Estimates, from a fitted model

Columns: ML-estimated enthalpy of formation [eV/atom]; ML-estimated coefficient of linear thermal expansion [ppm/K]; ML-estimated volume per atom V₀ [Å³]
Te2C (Cmce) is 0.8, 24.1, 32.4
La2PtPd9 intermetallic is -0.55, 11.3, 17.72
chromium mercury oxide (CrHg2O4) is -1.3, 15.0, 15.74
copper hydride (CuH2) is 0.13, 20.2, 7.43
bismuth nitride (BiN) is 0.37, 13.1, 17.87
C2CuSm is -0.25, 9.8, 13.78
Nb0.1Ta1.9C0.985 is -0.68, 6.0, 13.73
Ba2Ti6In is -0.05, 11.9, 24.4
gallium fluoride (GaF4) is -2.5, 17.8, 11.84
gadolinium silicide (Gd2Si) is -0.69, 11.1, 26.2
LaCu3 is -0.15, 15.3, 18.40
sodium niobium fluoride (Na3NbF8) (I4/mmm, tetragonal) is -3.2, 26.9, 12.93
NaMn3AsO9 is -1.8, 11.1, 12.12
gadolinium arsenide (Gd5As3) is -1.3, 12.5, 25.9
FSn1.43Cu0.57 is -1.1, 18.8, 19.46
bismuth nickel phosphide (Bi3Ni2P) is -0.14, 14.9, 20.8
Sr5Ir2 intermetallic is -0.18, 21.1, 33.7
calcium praseodymium oxide (CaPr2O4) is -3.6, 12.2, 15.27
KAl2 is -0.05, 25.0, 26.2
HgAs2 is 0.02, 17.7, 24.6
gadolinium antimonide (Gd2Sb) is -1.0, 13.0, 28.7
NaBrO4 is -0.42, 46.9, 14.15
Cs2SiCl6 (Fm-3m, cubic) is -1.9, 42.6, 30.1
AgSbS (Pnma) is -0.14, 10.3, 25.6
bismuth lead oxide (Bi2Pb2O7) is -1.1, 10.5, 14.48
La2Sb2Cl2O5 is -2.6, 14.5, 17.95
iron lead bromide (Fe3PbBr8) is -0.8, 22.5, 28.2
iron aluminum oxide (Fe3AlO6) is -2.1, 9.2, 9.94
Na4CoRuIr2F18 is -2.2, 19.0, 13.35
Mg2Ir is -0.36, 13.5, 17.18
barium germanide (Ba3Ge8) is -0.47, 16.8, 26.3
TlBr3 is -0.58, 34.5, 33.8